Calculated results with some random noise added

* monoclinic HfO2 (space group P21/c), yttrium replacing a hafnium atom paired with interstitial copper: approximate HSE06 (0/-2) level measured from the valence band maximum 5.03 eV